Calculated results with some random noise added

baddeleyite (ZrO2), nitrogen-vacancy pair (NO–VO) by approximate HSE06 (remark: at or just beyond a band edge in HSE06) → charge-state transition level (−/2−) under the CBM 0.3 eV
4H-SiC, complex of silicon-site vanadium and a carbon interstitial by approximate HSE06 → charge-state transition level (+/0) referenced to the VBM 1.51 eV